Rough figures, taken from calculations and perturbed at random

According to approximate HSE06, the nearest-neighbour pair of the Si-on-Hf substitution and F occupying one O site in monoclinic HfO2 [P21/c] has a binding energy (positive if they attract) (F_O(+1) + Si_Hf(0) → F_O–Si_Hf(+1)) of 0.47 eV.